# A fitted model's guesses for known or invented materials (not calculations)

ML-r2SCAN shifted to the HSE06 gap run on Rb3Pd2F9 in No. 164 finished: theoretical maximum power conversion efficiency of a 0.5 μm thick solar cell from direct absorption = 12.6 %